Crystal & Space group & Functional & Incompressibility K [GPa] \\
\hline
monoclinic Ga$_6$Hf$_2$OTa$_3$ & C2/m & ML-r²SCAN & 157 \\
Hf6Ta6Zn5Co14 & Cmme & ML-r²SCAN & 175 \\
orthorhombic Hf$_4$In$_2$CuS$_{10}$ & Imm2 & ML-r²SCAN+rVV10 & 52 \\
orthorhombic CaScBaPt$_2$ & Imm2 & ML-r²SCAN & 58 \\
Sc4LaInGa2 & R-3m & ML-r²SCAN & 65 \\
monoclinic SrMnSi & P2$_1$/c & ML-r²SCAN & 45 \\
Y3GaS2 & Immm & ML-r²SCAN & 78 \\
rhombohedral AlZn$_3$Pt & R3m & ML-r²SCAN & 122 \\
trigonal FeTiN$_2$ & P3 & ML-r²SCAN & 214 \\
Ta2W3Sn & P4/nmm & ML-r²SCAN & 198 \\
Mn4C3N & R-3m & ML-r²SCAN & 259 \\
Sr10As2Pd2Rh3 & Fddd & ML-r²SCAN & 37 \\
monoclinic YSbO$_4$ & P2$_1$/c & ML-r²SCAN & 149 \\
YRu4Si12 & Im-3 & ML-r²SCAN & 165 \\
trigonal La$_9$Sc$_3$O$_2$ & P-3m1 & ML-r²SCAN & 40 \\
monoclinic Rb$_2$NaCo(CGa)$_6$ & P2$_1$/c & ML-r²SCAN & 62 \\